Estimates from a network trained on simulations for materials that may not exist (not simulated directly):

We ran ML-r2SCAN+rVV10 on PbBi<sub>2</sub>Te<sub>4</sub> (2L) (remark: this method failed a lab check) and found that its work of adhesion (W<sub>ad</sub>) is 0.307 J/m^2.
When orthorhombic SrI<sub>3</sub> (strontium iodide) [Pmn2<sub>1</sub>] is calculated with ML-HSE06+D3, the enthalpy of formation is -1.39 eV atom⁻¹.
We ran ML-r2SCAN+rVV10 on paired Ti-on-Sb and Sb-on-Ti antisites in monoclinic titanium diantimonide [P2<sub>1</sub>/m] (charge: 0) and found that its ΔE for site exchange of a nearby atom pair is 2.83 eV.
When tetragonal NbAlO<sub>4</sub> (niobium aluminum oxide) [I4<sub>1</sub>/amd] is calculated with ML-r2SCAN+rVV10, the ε<sub>s</sub> is 21.8.
We ran ML-DFT (r2SCAN) on hexagonal Pr<sub>2</sub>Mn<sub>2</sub>I (praseodymium manganese iodide) [P6<sub>3</sub>/mmc] and found that its G is 26.0 GPa.
When the (0001) surface of HfTiC4 [P6/mmm] is calculated with an ML model of the study of adsorption in HSE06+D4 (starting from r2SCAN's structures), the HSE06-D4 E<sub>ad</sub> of O is -0.18 eV.
When ZrScAgPt [P3m1] is calculated with ML-DFT (r2SCAN), the G is 38.3 GPa.
We ran ML-DFT (r2SCAN) on a (010)-oriented surface of triclinic Au<sub>2</sub>Mo<sub>2</sub>O<sub>7</sub> (gold molybdenum oxide) [P-1] (from the bulk band edges) and found that its ionization potential (IP) is 6.48 eV.